Properties predicted by machine learning for real and hypothetical materials (not first-principles results).

Within ML-r2SCAN+rVV10, a-HfO2-Al2O3 (molar ratio 81:19) (remark: a learned potential made the glass) is found to have a Young's modulus E of 155 GPa.

Within ML-r2SCAN+rVV10, a-PbO-Ta2O5-La2O3 (molar ratio 59.2:22.5:18.3) (remark: a learned potential made the glass) is found to have a Young's modulus E of 51.0 GPa.

a-Y2O3-In2O3 (42 mol% In2O3, balance Y2O3) was studied in ML-r2SCAN+rVV10 (remark: a learned potential made the glass), where its Young's modulus E equals 109 GPa.

a-Zr0.7Al0.3O0.74N0.74 was studied in ML-r2SCAN+rVV10 (remark: a learned potential made the glass), where its Young's modulus E equals 154 GPa.

Within ML-r2SCAN+rVV10, amorphous Si93Ga7 at 2.364 g/cm³ (remark: a learned potential made the glass) is found to have a Young's modulus E of 117 GPa.

Within ML-r2SCAN+rVV10, a-Si0.85B0.15O0.92N0.67 (remark: a learned potential made the glass) is found to have a Young's modulus E of 128 GPa.

a-Se58Ge33Si9 was studied in ML-r2SCAN+rVV10 (remark: a learned potential made the glass), where its Young's modulus E equals 22.0 GPa.

Within ML-r2SCAN+rVV10, amorphous Ta82Zr12Al6 oxide (remark: a learned potential made the glass) is found to have a Young's modulus E of 95 GPa.